A fitted model's guesses (not simulated directly).

crystal, symmetry, functional, hole eff. mass [m0]
Cu4TiO6, "Cc, No. 9", ML-r2SCAN meta-GGA, 6
CsPtIO6, "P4/n, No. 85", ML-r2SCAN meta-GGA, 7
Cu2HfS3, C2/m, ML-r2SCAN meta-GGA, 1.1
C4H11N2O6P, "P2_1, No. 4", ML-r²SCAN+rVV10, 11